compound; symmetry; system; functional; remark; result
M′-NdTaO4 (010) surface; -; from the bulk band edges; ML-r²SCAN; 4f levels left out; ionization potential (IP) 7.64 eV
interface between HfTi and ZrO2; -; -; ML-r²SCAN; "a learned potential made the glass; this method failed a lab check"; effective work function (EWF) 3.73 eV
Zr (0001)/YVO4 (100) (zircon structure); -; -; ML-r2SCAN+rVV10 with HSE06 band edges; -; barrier height ΦBn 0.32 eV
Cu-Au compound CuAu5; Cmmm; (001) facet; ML-r²SCAN; -; work function 5.03 eV
LaPd2In; Pnma; -; ML-r²SCAN; -; enthalpy of formation -0.83 eV per atom
IrAs3 (110) on Sb2S3 (100); -; -; ML-r2SCAN+rVV10; this method failed a lab check; work per unit area to separate the interface into two free surfaces 0.83 J m⁻²
BP; P63mc; Mg-on-B substitution; ML-HSE06; further charges may be stable; (+/0) defect level above the top of the valence band 0.01 eV
1L-BiOBr supported on VTe2; -; -; ML-r2SCAN+rVV10 with HSE06 band edges; this method failed a lab check; barrier height ΦBn -0.01 eV
CaCu2As (calcium copper arsenide); P63/mmc; -; ML-r2SCAN, quasi-harmonic to first order; -; average linear CTE at 300 K (r2SCAN) 18.5 ppm/K
Cs5Ge2TeS6; C2/m; -; ML-r²SCAN; -; bulk modulus 13.2 GPa
CuPtSe2; Pmna; -; ML-r²SCAN; -; intraband plasma frequency 2.86 eV
Cr5Fe5Pd3Rh4Au3; P4mm; -; ML-r²SCAN; -; intraband plasma frequency 3.32 eV